Estimates, from a fitted model

# ML-estimated band gap [electron volts]
Sr1.8Ca0.2ScSbO6: 3.81
RbCrSe2O6: 3.03
Cs4SnBr6: 3.64
Cu6S8TaZr: 1.83
ErBiSSeO: 0.62
AgAsCd3Se6: 1.30
Cs2Cu3Si5O14: 3.21
Ca2As2Se6: 1.71
AlSe (aluminum monoselenide): 2.32
Fe2Se3 (ferric selenide): 0.76
Na2Sn2Zn3S8: 2.76
Rb3Pr2Br9: 4.65
MgSb: 0.73
P2.8Ta0.2N5: 3.56
AgAl0.7Ga0.3Te2 (I-42d): 1.84
SrZnGeSe4: 2.45
Rb2Sn2Hg2.4Be0.6S8: 2.50
Nd2VNiO6: 0.70
Mo0.84Ta0.16Se2: 1.13
YTlSe2: 1.54
NiMg0.9Mn0.1O2: 3.68
HfI0.98O0.02N: 2.25
CsEr6PbI12: 0.77
NbCu3Se1.4S2.6: 2.30
Ag2P: 0.65
Ag2In2TeSe3: 1.12
As0.26O0.74: 3.95
Cs2PdSe7.6O0.4: 1.44
NLiMoO4: 3.22
Eu4BrCl3O4: 2.60
Mg0.87Pb0.13O: 4.84
Mg0.95Mn0.05O: 5.65